These calculated values have been blurred a little, so none is exact.

In the approximate r2SCAN with HSE06 band edges description of TaB2 on 6H-SiC(0001) (remark: this method failed its lab check), the n-type barrier height is about -0.45 eV.
Estimated n-type barrier height for Rh2Si on CdTe(110) (remark: this method failed a lab check: a barrier's change between two contacts on one III–V crystal; this method failed a lab check: a barrier's change between two nitrides or other such compounds on Si or Ge) (approximate r2SCAN with HSE06 band edges): 0.64 eV.
Our approximate r2SCAN with HSE06 band edges estimate of the n-type barrier height for the c-BN(001)–PdCu interface (remark: this method failed its lab check) is about 3.74 eV.
Approximate r2SCAN+rVV10 with HSE06 band edges | Pt3Sn(111) on SrHfO3(001) (orthorhombic perovskite structure) | n-type barrier height | 2.6 eV
In the approximate r2SCAN with HSE06 band edges description of the Si(001)–Ru2Si interface, with interfacial O (remark: this method failed its lab check), the n-type barrier height is about 0.8 eV.
Using approximate r2SCAN with HSE06 band edges, we find that the n-type barrier height for the diamond(110)–HfMo2 interface (remark: this method failed its lab check) is about 4.3 eV.
At the approximate r2SCAN+rVV10 with HSE06 band edges level, the n-type barrier height for CuAu(101)/MgO(001) is 3.94 eV.
Applied to Co on BeTe(110) (remark: this method failed a lab check: a barrier's change between two contacts on one III–V crystal; this method failed a lab check: a barrier's change between two nitrides or other such compounds on Si or Ge), approximate r2SCAN with HSE06 band edges gives the n-type barrier height as 1.5 eV.
Note on the Ge(111)–Ti2Pd interface (remark: this method failed its lab check): n-type barrier height with approximate r2SCAN with HSE06 band edges is 0.15 eV.
System: LaPb3(110) deposited on GaP(110) (remark: this method failed a lab check: a barrier's change between two metals on one substrate); functional: approximate r2SCAN+rVV10 with HSE06 band edges; n-type barrier height: 1.28 eV.
Method: approximate r2SCAN with HSE06 band edges; property: n-type barrier height; structure: the 4H-SiC(0001)–Ti2Ga interface (remark: this method failed its lab check); value: about 1.14 eV.
Using approximate r2SCAN+rVV10 with HSE06 band edges, we find that the n-type barrier height for NbRu(101) deposited on NbRuSb(110) (remark: this method failed a lab check: a barrier's change between two metals on one substrate) is about -0.20 eV.
The entry for an AlGaAs2 channel with an a-Nb0.5Y0.5O1.71N0.19 dielectric (remark: a learned potential made the glass; this method failed its lab check) records the approximate r2SCAN with hybrid band edges Ec(Nb0.5Y0.5O1.71N0.19) - Ec(AlGaAs2) as about -0.07 eV.
Result for Cr2AlC(0001) deposited on In2Si2O7(110) (remark: this method failed a lab check: a barrier's change between two metals on one substrate), approximate r2SCAN+rVV10 with HSE06 band edges level, n-type barrier height: about 0.3 eV.
When Dy(10-10) deposited on KAlF4(001) (remark: this method failed a lab check: a barrier's change between two metals on one substrate; 4f levels left out) is treated with approximate r2SCAN+rVV10 with HSE06 band edges, the n-type barrier height is about 1.89 eV.
Going by approximate r2SCAN with HSE06 band edges, the n-type barrier height for the 4H-SiC(000-1)–Y3Ge5 interface (remark: this method failed its lab check) should be 1.81 eV.
With the approximate r2SCAN with HSE06 band edges functional, the n-type barrier height for the AlAs(001)–Tm interface (remark: this method failed a lab check: a barrier's change between two contacts on one III–V crystal; this method failed a lab check: a barrier's change between two nitrides or other such compounds on Si or Ge; 4f levels left out) works out to 0.2 eV.
